{"formula": "Li2HgSiTe4", "sg": "I-42m, tetragonal", "xc": "ML-G0W0 with spin-orbit coupling", "predicted band gap [eV]": 1.70}
{"formula": "Sr3CeSc2TiSbO11", "sg": "P3m1, trigonal", "xc": "ML-HSE", "predicted band gap [eV]": 2.07}
{"formula": "Sr6P3As", "sg": "P21/c", "xc": "ML-HSE", "predicted band gap [eV]": 1.51}
{"formula": "Ag(SbF4)F2", "sg": "C2/m, monoclinic", "xc": "ML-HSE", "predicted band gap [eV]": 3.70}
{"formula": "GdIn5Fe2O12", "sg": "R3m, rhombohedral", "xc": "ML-G0W0 with spin-orbit coupling", "predicted band gap [eV]": 3.01}
{"formula": "Rh39N41", "sg": "P-4m2, tetragonal", "xc": "ML-HSE", "predicted band gap [eV]": 0.00}
{"formula": "Te2TiF6", "sg": "Pnnm", "xc": "ML-HSE", "predicted band gap [eV]": 1.67}
{"formula": "AgS5", "sg": "Cmmm", "xc": "ML-HSE", "predicted band gap [eV]": 0.00}